Surrogate-model predictions

| Crystal | Theory | Remark | Interface separation energy [J m-2] |
|---|---|---|---|
| C49-structured TiSi₂(010) with an Al(001) overlayer | surrogate r²SCAN+rVV10 | this method has passed no lab check, and failed one on pairs that react | 2.66 |
| ThO₂(111) with a Ca(111) overlayer | surrogate r²SCAN+rVV10 | this method failed a lab check: a work of adhesion's change between two substrates | 0.98 |